Machine-learning estimates, not calculations

ML-r²SCAN+rVV10 gives Rh(100) covered by PrMg(110) an interfacial work of separation of 4.15 J/m².